Surrogate-model predictions

ML-estimated r2SCAN+rVV10 gives the anti-ThCr2Si2-type Gd2BiO2 (001)/cubic Ir (110) interface a separation work of 3.9 J/m².
ML-estimated r2SCAN+rVV10 predicts that the hexagonal NbN (10-11)/TaN (10-10) [P-62m] interface has a separation work of 4.4 J/m².